According to ML-DFT-r2SCAN, the (001) surface of Fe5InMg4 (#123) has an adsorption energy of N by r2SCAN of -0.94 eV. According to ML-DFT-r2SCAN, the (0001) surface of FeMn7 (P-6m2) has an adsorption energy of C by r2SCAN of 1.63 eV.